Estimated by a model fitted to DFT

beta-Ga2O3 (C2/m), Ta on Ga's site next to interstitial Be by ML-estimated HSE06 -> binding energy (positive if they attract) (Ta_Ga(+1) + Be_i(+2) → Ta_Ga–Be_i(+3)) -0.77 eV
HfO2 (Pca21), migration of the tungsten interstitial, polar orthorhombic, q=+1 by ML-predicted HSE06 -> migration barrier 2.54 eV